Machine-learning estimates, not calculations

* 4H-SiC, Se_Si-Cu_i pair: ML-HSE06 stabilization energy of the pair in Se_Si(0) + Cu_i(-1) → Se_Si–Cu_i(-1) 0.89 eV
* HfO2 in Pca21, P on Hf's site next to interstitial H: ML-estimated HSE06 binding energy of the pair in charge state -2 1.12 eV
* β-Si3N4, Na_Si-O_N complex: ML-HSE06 binding energy of the neutral pair 5.52 eV
* HfSiO4 in I41/amd, N_O-W_Hf complex: estimated HSE06 (remark: shallow levels aren't counted) depth of the +3/+2 level below the CBM 6.56 eV